Formula	Space group	Theory	Remark	Estimated E_gap [eV]
W₄ZnGaC₂	P6̄m2	ML-DFT (r2SCAN)	-	0.00
Na₂KUS₄	Fmmm	ML-DFT (r2SCAN)	-	1.20
NaInGa₂Cl₈	P3̄	ML-r2SCAN+rVV10	-	4.18
RhPd4	R-3m	ML-DFT (r2SCAN)	-	0.00
Ba₃MnCo₂O₈	P3̄m1	ML-r2SCAN+U	-	1.41
LiInAl₂Se₄	Cmc2₁	ML-DFT (r2SCAN)	-	2.24
Rb₂PrBiF₈	Pna2₁	ML-r2SCAN+rVV10	4f levels left out	5.70
V₄PtGa	Cmc2₁	ML-DFT (r2SCAN)	-	0.00
C₈H₁₃NO₇	P1̄	ML-r2SCAN+rVV10	-	3.47
La₃Ni₂Al₇	R3̄m	ML-DFT (r2SCAN)	-	0.00
Li₂Mg₃TiO₆	C2/m	ML-DFT (r2SCAN)	-	3.62
TlNpCl₅	C2/c	ML-r2SCAN+rVV10	-	1.60